Estimates, from a fitted model

# ML-estimated band gap [eV]; ML-estimated bulk modulus [GPa]; ML-estimated thermal conductivity [W/(cm K)]; ML-estimated Debye temperature [K]
Ge0.03Pb0.97Se0.95S0.05: 0.25, 51, 0.0129, 168
CdTe0.05S0.95: 2.29, 60, 0.063, 212
Ba2Bi0.95Ge0.05NbO6: 2.80, 120, 0.0133, 317
CsZr0.2W1.8O6: 3.40, 71, 0.0159, 282
Ba0.6Mg0.4O3Ru: 0.30, 130, 0.0202, 384
Zn0.8Ni0.2WO4: 3.45, 150, 0.0265, 385
Bi7Cl11O5: 3.19, 40, 0.0069, 182
GeP2S6: 2.78, 14, 0.0284, 204
Br2O3: 3.00, 17, 0.0210, 188
HgBiTe2Br: 1.00, 27, 0.00419, 127
Rb2Cd0.3Cu0.7Se2O6: 2.80, 34, 0.0125, 249
Al2GaSb2As: 1.40, 63, 0.088, 310
GaH3C4S2O3: 3.27, 14, 0.0220, 268
sodium thallium erbium sulfide Na0.98Tl0.02ErS2: 3.78, 50, 0.0313, 306
strontium hafnium titanium oxide SrHf0.4Ti0.6O3: 3.37, 160, 0.0494, 493
Cs2WO4: 5.42, 22, 0.0113, 155